A fitted model's guesses for materials that may not exist:

Compound  Symmetry  Case  Method  Remark  Transition level above valence band (0/-1) [eV]
ZnP<sub>2</sub>  #14  substitutional copper impurity at the phosphorus site (Cu<sub>P</sub>)  ML-DFT-HSE06  further charges may be stable  0.9
Nb<sub>3</sub>SBr<sub>7</sub>  #156  substitutional tellurium impurity at the bromine site (Te<sub>Br</sub>)  ML-r2SCAN+rVV10 with HSE06 band edges  further charges may be stable  1.0